These calculated values have been blurred a little, so none is exact

rhombohedral LaAlO3, F atom at an interstitial site [+1] by approximate r2SCAN (remark: r2SCAN's barrier changed by +0.34 eV from the smaller supercell to the larger, so it may not be converged in the cell's size; At the highest saddle the closed shell isn't the lowest electronic state) → hopping barrier for long-range diffusion (within the (0 0 1) plane) 2.41 eV
Ru (P63/mmc), Re_Ru-V_Ru pair, hcp by approximate r2SCAN → migration enthalpy (in all three dimensions) 2.62 eV
BeO (P63mc), Ni_int^+2, wurtzite, unpaired electrons: 2 by approximate r2SCAN → migration barrier (within the (0 0 1) plane) 1.16 eV
Y2O3 (Ia-3), interstitial Ge diffusion, bixbyite, charge +4 by approximate HSE06 → migration barrier (in all three dimensions) 2.44 eV
BN, +2 state of the Ti interstitial, zinc-blende by approximate r2SCAN → hopping barrier for long-range diffusion (in all three dimensions) 1.28 eV
SiC, N on interstitial sites in charge state +1, 3C, unpaired electrons: 2 by approximate r2SCAN (remark: If the spin changes on the way, to 0 unpaired electrons, the barrier in r2SCAN could be as low as 1.42 eV; If the spin changes on the way, to 0 unpaired electrons, the barrier in HSE06 could be as low as 1.19 eV) → kinetic barrier to long-range diffusion (in all three dimensions) 2.48 eV
LiTaO3, 0 state of interstitial Pt atoms, rhombohedral by approximate HSE06 → migration barrier (along [2 1 1]) 0.28 eV
C (Fd-3m), interstitial Sb diffusion, diamond-cubic, charge 0, unpaired electrons: 1 by approximate HSE06 → migration enthalpy (in all three dimensions) 5.51 eV
Si2N2O (Cmc21), interstitial As atom, q = +1, orthorhombic by approximate HSE06 (remark: At the highest saddle the closed shell isn't the lowest electronic state; If the spin changes on the way, to 2 unpaired electrons, the barrier in r2SCAN could be as low as 0.53 eV; If the spin changes on the way, to 2 unpaired electrons, the barrier in HSE06 could be as low as 0.58 eV) → rate-limiting migration barrier (along [0 0 1]) 1.12 eV
rock-salt MgO, interstitial Fe atoms with charge 0, unpaired electrons: 2 by approximate HSE06 → migration barrier (in all three dimensions) 0.08 eV
monoclinic ZrO2, Ru(i) in the +4 charge state, unpaired electrons: 2 by approximate HSE06 → migration energy (along [1 0 1]) 2.38 eV
SnO (P4/nmm), interstitial N atom in charge state -1, tetragonal by approximate r2SCAN (remark: In r2SCAN a form with the displaced host atom further from the guest, or the host further rearranged, lies up to 0.5 eV below the lowest compact form) → rate-limiting migration barrier (within the (0 0 1) plane) 1.14 eV
Ti (P63/mmc), interstitial B atom, hcp by approximate r2SCAN → kinetic barrier to long-range diffusion (within the (0 0 1) plane) 1.51 eV
Au, Ga_Au bound to a nearest-neighbour Au vacancy, fcc by approximate r2SCAN → long-range migration barrier (in all three dimensions) 0.26 eV
garnet Y3Al5O12, vacancy-assisted Cl on O sites (with V_O) carrying total charge +3 by approximate HSE06 → migration barrier (in all three dimensions) 2.29 eV
HfO2, interstitial In atoms with charge +3, polar orthorhombic by approximate HSE06 (remark: r2SCAN's barrier changed by +0.53 eV from the smaller supercell to the larger, so it may not be converged in the cell's size) → energy barrier for diffusion (excluding formation) (along [0 0 1]) 2.24 eV
TiO2 (P42/mnm), vacancy-mediated Ta_Ti (V_Ti partner) [-3], rutile by approximate HSE06 → migration enthalpy (along [0 0 1]) 2.08 eV
CaF2 (Fm-3m), Pt(i) carrying total charge 0, fluorite-type by approximate HSE06 → activation energy for migration (in all three dimensions) 0.77 eV
BAs (F-43m), N migration by the interstitial mechanism, zinc-blende, charge +1 by approximate HSE06 → migration barrier (in all three dimensions) 1.93 eV
zinc-blende AlAs, interstitially diffusing Au in the +1 charge state by approximate HSE06 → kinetic barrier to long-range diffusion (in all three dimensions) 0.02 eV
Si, Co in interstitial configuration with charge +1, diamond-cubic, unpaired electrons: 2 by approximate HSE06 → migration enthalpy (in all three dimensions) 0.8 eV
MoS2, Zn on interstitial sites in charge state +2, bulk 2H by approximate r2SCAN → energy barrier for diffusion (excluding formation) (within the (0 0 1) plane) 0.45 eV
rhombohedral YOF, Pd interstitial [0] by approximate r2SCAN → migration barrier (within the (0 0 1) plane) 1.43 eV
In2O3 (Ia-3), Fe on the In site paired with a In vacancy carrying total charge -3, bixbyite, unpaired electrons: 5 by approximate r2SCAN → diffusion barrier (in all three dimensions) 1.19 eV